# Machine-learning estimates for materials that may not exist (not first-principles results)

Ca6Bi2AsP (space group P2_1/c), substitutional Pt on the As site (Pt_As) / ML-HSE06 (remark: further charges may be stable) / transition level above valence band (0/-1): 0.8 eV
BaP2O6 (space group C2/c), substitutional S on the P site (S_P) / ML-HSE06 (remark: further charges may be stable) / transition level above valence band (0/-1): 4.1 eV
IrP3 (space group Im-3), substitutional O on the P site (O_P) / ML-r²SCAN with HSE06 band edges (remark: further charges may be stable) / transition level above valence band (0/-1): 0.0 eV
MgAl2C2 (space group P-3m1), B on C's site / ML-HSE06 (remark: further charges may be stable) / transition level above valence band (0/-1): 0.5 eV
SrAs2O6 (space group P-31m), O vacancy (V_O) / ML-r²SCAN with HSE06 band edges (remark: further charges may be stable) / transition level above valence band (0/-1): 4.7 eV
Zn3CrN4 (space group I-42m), substitutional Fe on the Zn site (Fe_Zn) / ML-DD-RSH-CAM (remark: further charges may be stable) / transition level above valence band (0/-1): 2.5 eV
Rb3GePSe7 (space group P-1), substitutional F on the Se site (F_Se) / ML-HSE06 (remark: further charges may be stable) / transition level above valence band (0/-1): 1.4 eV
Cu2B2TeO3 (space group C2), Sb on Te's site / ML-r²SCAN with HSE06 band edges (remark: further charges may be stable) / transition level above valence band (0/-1): 0.7 eV
olivine-type MgAl2S4, substitutional Ga on the Al site (Ga_Al) / ML-r²SCAN with HSE06 band edges (remark: further charges may be stable) / transition level above valence band (0/-1): 3.7 eV
ordered Ge0.4375Si0.5625 (space group Pm), substitutional Ga on the Ge site (Ga_Ge) / ML-r²SCAN with HSE06 band edges (remark: further charges may be stable) / transition level above valence band (0/-1): 0.0 eV
TlBGeS3 (space group P2_1/m), Ge vacancy (V_Ge) / ML-r²SCAN with HSE06 band edges (remark: further charges may be stable) / transition level above valence band (0/-1): 0.1 eV
Ca3Cd2PbSe6 (space group Cc), substitutional Li on the Ca site (Li_Ca) / ML-HSE06 (remark: further charges may be stable) / transition level above valence band (0/-1): 0.1 eV
CuAlSnSe4 (space group I-4), substitutional As on the Se site (As_Se) / ML-DD-RSH-CAM (remark: further charges may be stable) / transition level above valence band (0/-1): 1.5 eV
As2Te3 (space group C2/m), Ge on As's site / ML-r²SCAN+rVV10 with HSE06 band edges (remark: further charges may be stable) / transition level above valence band (0/-1): 0.3 eV
RbSiAsS4 (space group P2_1/m), S vacancy (V_S) / ML-DD-RSH-CAM (remark: further charges may be stable) / transition level above valence band (0/-1): 3.3 eV
Sr3AlP3 (space group Cmce), substitutional C on the P site (C_P) / ML-HSE06 (remark: further charges may be stable) / transition level above valence band (0/-1): 0.7 eV